# Neural-network predictions for materials that may not exist (not simulated directly)

[ML-r2SCAN with HSE06's shift] amorphous Si89B11 oxynitride with 31% N (remark: a learned potential made the glass; this method failed a lab check): predicted Tauc gap = 5.45 eV